Surrogate-model predictions

{"compound": "zinc-blende InP", "space_group": "F-43m", "system": "Zn on In's site next to interstitial Cu", "method": "ML-predicted HSE", "pairing energy (Zn_In (q = -1) + Cu_i (q = +1) ⇌ (Zn_In-Cu_i) (q = 0), positive means attraction) [eV]": 0.52}
{"compound": "low quartz (silicon dioxide)", "system": "Br_O–Mg_Si", "method": "surrogate HSE", "pairing energy (Br_O (q = +1) + Mg_Si (q = +1) ⇌ (Br_O-Mg_Si) (q = +2), positive means attraction) [eV]": 2.39}
{"compound": "hexagonal boron nitride", "system": "Al_B–Hf_B", "method": "ML-predicted HSE", "pairing energy (Al_B (q = 0) + Hf_B (q = -1) ⇌ (Al_B-Hf_B) (q = -1), positive means attraction) [eV]": 1.11}
{"compound": "diamond (carbon)", "system": "As_C–Cl_C", "method": "estimated HSE", "pairing energy (p-type limit, EF = Ev, positive means attraction) [eV]": -3.13}
{"compound": "wurtzite gallium(III) nitride", "space_group": "P63mc, No. 186", "system": "Al_Ga–Y_Ga", "method": "ML-HSE", "pairing energy (Al_Ga (q = 0) + Y_Ga (q = 0) ⇌ (Al_Ga-Y_Ga) (q = 0), positive means attraction) [eV]": 0.03}
{"compound": "rutile GeO2", "space_group": "P42/mnm", "system": "vacancy of O next to interstitial Ge", "method": "ML-estimated HSE", "pairing energy (V_O (q = +2) + Ge_i (q = +2) ⇌ (V_O-Ge_i) (q = +4), positive means attraction) [eV]": 1.23}
{"compound": "beta-gallium(III) oxide", "system": "Hf_Ga–Mo_Ga", "method": "ML-HSE", "pairing energy (Fermi level at the host's own trapped hole's level, positive means attraction) [eV]": -1.81}
{"compound": "zincblende silicon carbide", "system": "Ga_Si–Sn_Si", "method": "ML-estimated HSE", "pairing energy (neutral defects, positive means attraction) [eV]": -0.02}
{"compound": "diamond-cubic germanium", "system": "C_Ge–Be_i", "method": "ML-estimated HSE", "pairing energy (C_Ge (q = 0) + Be_i (q = 0) ⇌ (C_Ge-Be_i) (q = 0), positive means attraction) [eV]": 0.95}
{"compound": "w-aluminum nitride", "system": "B_Al–O_N", "method": "ML-predicted HSE", "pairing energy (EF = Ev + Eg/2, positive means attraction) [eV]": 0.73}
{"compound": "θ-aluminum oxide", "system": "Hf_Al–N_i", "method": "ML-HSE", "pairing energy (Hf_Al (q = +1) + N_i (q = 0) ⇌ (Hf_Al-N_i) (q = +1), positive means attraction) [eV]": 0.31}
{"compound": "hafnon (hafnium orthosilicate)", "system": "Ge_Si–La_Hf", "method": "surrogate HSE", "pairing energy (Ge_Si (q = 0) + La_Hf (q = +1) ⇌ (Ge_Si-La_Hf) (q = +1), positive means attraction) [eV]": -0.06}
{"compound": "InGaZnO4 (IGZO)", "space_group": "P2/m, No. 10", "system": "N_O–Ti_Ga, ordered alloy structure", "method": "ML-HSE", "pairing energy (N_O (q = -1) + Ti_Ga (q = +1) ⇌ (N_O-Ti_Ga) (q = 0), positive means attraction) [eV]": 0.63}
{"compound": "zincblende gallium antimonide", "space_group": "F-43m, No. 216", "system": "In_Ga–Na_i", "method": "ML-predicted HSE", "pairing energy (EF = Ev + Eg/2, positive means attraction) [eV]": 0.04}
{"compound": "monoclinic hafnia", "system": "Cu_i–Mn_i", "method": "surrogate HSE", "pairing energy (Cu_i (q = +1) + Mn_i (q = -1) ⇌ (Cu_i-Mn_i) (q = 0), positive means attraction) [eV]": 0.93}
{"compound": "monoclinic zirconium dioxide", "space_group": "P21/c, No. 14", "system": "W_Zr–Co_i", "method": "ML-estimated HSE", "pairing energy (EF = Ev + Eg/2, positive means attraction) [eV]": -0.15}